Estimates, from a fitted model

For each compound: ML-estimated elastic stiffness constant C12 [GPa]; ML-estimated shear modulus [GPa]
Fe0.83Ni0.17 is 132, 68
MnZn0.85Cu0.15Mo3O8 is 132, 62
Co0.47Mn2.53O4 is 121, 55
Rh3Ge is 184, 83
CeCoO3 (P4mm, no. 99) is 129, 62
RbBrN2O6 is 13.7, 7.6
Mg0.99Mn0.01O2H2 is 42.6, 36.9
LiCdF3 (Pm-3m, no. 221) is 44.4, 29.2
SiAg2Sb2S6 is 23.8, 14.1
O7Ru2Tb2 is 139, 84
Be2GeSe4 is 33.5, 32.6
LiBrO3 is 19.1, 19.4
BaMg0.68Ta0.32O3 is 78, 67
PbMg0.29Nb0.71O3 is 73, 52
Ba4Li3F11 is 43.4, 38.9
Rb2AgBiCl6 is 20.9, 8.8